compound  functional  remark  valence band offset of the first layer with respect to the second layer [eV]
junction between Al0.1875Ga0.8125As0.5625Sb0.4375 and In0.1875Al0.8125As0.8125P0.1875, strained to InAs (001)  ML-HSE06+SOC  this method failed a lab check  0.57
In0.625Ga0.375As/In0.125Ga0.875P on InP(001)  ML-HSE06+SOC  this method failed a lab check  0.12
junction between InxGa1−xN (x = 0.25) and InxAl1−xN (x = 0.125), strained to In0.1Ga0.9N (0001)  ML-HSE06+SOC  this method failed a lab check  0.61
In0.5625Al0.4375As/AlN0.25Sb0.75 on AlAs0.55Sb0.45(001)  ML-HSE06+SOC  this method failed a lab check  -0.53
junction between MgS1−xTex (x = 0.6875) and InAs1−xSbx (x = 0.0625), strained to GaSb (110)  ML-HSE06+SOC  this method failed a lab check  -0.96
Zn0.3125Cd0.6875Te/InSb on In0.75Al0.25As(001)  ML-HSE06+SOC  this method failed a lab check  -0.88
junction between In0.625Al0.1875Ga0.1875As and Al0.25Ga0.75As0.5Sb0.5, strained to In0.9375Ga0.0625P (001)  ML-HSE06+SOC  this method failed a lab check  -0.36
junction between AlxGa1−xAs (x = 0.375) and GaN, strained to GaN (10−10)  ML-HSE06+SOC  this method failed a lab check  0.75